Surrogate-model predictions

| Compound | Space group | Case | Method | Result |
|---|---|---|---|---|
| 4H-SiC | - | interstitial Li next to interstitial Li | estimated HSE06 | binding energy (attraction positive) for Li_i(+1) + Li_i(+1) → Li_i–Li_i(+2) -0.1 eV |
| monoclinic HfO2 | P21/c | first-neighbour pair formed by In substituting for Hf and an extra Co atom between lattice sites | ML-HSE06 | binding energy (positive if they attract) (Fermi level at the host's own trapped hole's level) 0.4 eV |
| θ-Al2O3 | - | W_Al-Cu_i complex | ML-HSE06 | binding energy of the pair in charge state -1 1.86 eV |